Estimates, from a fitted model

Table. ML-estimated bandgap [eV].
CaZrS₂.₂O₀.₈: 2.54
Cl₆K₂O₁₈Pt: 3.38
PRu₀.₉₈Nb₀.₀₂S: 1.16
SrLiVO4: 3.55
Cs3LiP4Se8: 1.90
Ba₂Cu₃NiO₆: 1.08
CsDy₀.₁₈Tl₀.₇₂Cl₃: 2.40
Bi₂O₂.₂₅Se₀.₇₅: 1.14